crystal  theory  remark  estimated Tauc bandgap E_g [eV]
amorphous Sr43Al29Fe28 oxide  ML-r2SCAN with HSE06's shift  a learned potential made the glass; this method failed a lab check  4.51
melt-quenched amorphous strontium tantalum oxide (Sr0.8Ta0.2O1.3)  ML-r2SCAN with HSE06's shift  a learned potential made the glass; this method failed a lab check  4.56